Machine-learning estimates, not calculations

crystal, theory, work of separation [J/m²]
cubic BaMoO₃(100)/cubic YPt₃(110) junction, surrogate r2SCAN+rVV10, 2.5
hexagonal PtSn(10-11)/tetragonal Nb₃B₂(100) junction, surrogate r2SCAN+rVV10, 3.86